Rough figures, taken from calculations and perturbed at random

approximate HSE06 run on InGaZnO4 (P2/m), complex of substitutional Sn on the Ga sublattice and Zn substituting for Ga, an ordered alloy finished: transition level above valence band (+1/0) = 0.33 eV
approximate r2SCAN run on HfSiO4 (I41/amd), Cu interstitial in the +1 charge state, zircon-type finished: diffusion barrier (along [0 0 1]) = 0.05 eV
approximate HSE06 run on HfZrO4 (Pc), nearest-neighbor pair of an extra, interstitial hydrogen atom and strontium in place of one hafnium atom, an ordered alloy finished: binding energy of the pair in charge state -3 = 0.42 eV
approximate HSE06 run on SiC (P63mc), Zr in interstitial configuration with charge 0, 4H, unpaired electrons: 2 (remark: If the spin changes on the way, to 0 unpaired electrons, the barrier in r2SCAN could be as low as 1.45 eV; If the spin changes on the way, to 0 unpaired electrons, the barrier in HSE06 could be as low as 1.50 eV) finished: hopping barrier for long-range diffusion (within the (0 0 1) plane) = 2.45 eV
approximate HSE06 run on bulk 2H-WSe2, nearest-neighbour configuration of Cl substituting for Se and the Re_W substitutional defect (remark: the donor level of Re_W is probably too deep) finished: binding energy for Cl_Se(0) + Re_W(0) → Cl_Se–Re_W(0) = 0.53 eV
approximate HSE06 run on rutile SnO2, 1NN complex of the Al_Sn substitutional defect with substitutional Ga on the Sn site (remark: the host may rearrange around Al_Sn–Ga_Sn(+1); a lower state of Al_Sn–Ga_Sn(+1) may be missing) finished: binding energy associated with Al_Sn(0) + Ga_Sn(+1) → Al_Sn–Ga_Sn(+1) = 1.05 eV
approximate HSE06 run on silicon, Al substituting for Si paired with a missing Si atom finished: fixed-charge binding energy (q = -2) = 0.82 eV
approximate HSE06 run on alpha-Al2O3 (R-3c), substitutional F on the O site next to Ti at a site normally held by Al finished: binding energy (positive if they attract) (F_O(+1) + Ti_Al(-1) → F_O–Ti_Al(0)) = 0.67 eV
approximate HSE06 run on wurtzite AlN, nearest-neighbor pair of the N vacancy and a Ge_Al substitution (remark: Ge_Al–v_N(+4) may not be converged; at or just beyond a band edge in HSE06) finished: +4/+3 level, VBM-referenced = 0.16 eV
approximate HSE06 run on cubic CaF2, substitutional oxygen on the fluorine sublattice finished: 0/-1 thermodynamic level (from VBM) = 3.86 eV
approximate HSE06 run on α-quartz SiO2, C on O's site next to Ge on Si's site (remark: C_O–Ge_Si can rearrange into a lower defect) finished: binding energy (attraction positive) for C_O(-2) + Ge_Si(0) → C_O–Ge_Si(-2) = 1.11 eV
approximate HSE06 run on rock-salt MgO, Ti on Mg's site next to a vacancy of O finished: pair binding energy at total charge +3 = -1 eV